Machine-learning estimates, not calculations

We ran ML-estimated r²SCAN+rVV10 on R-3m Ti8C5(01-15) on Imm2 Cu2GeTe3(010) and found that its work of separation is 2.3 J/m².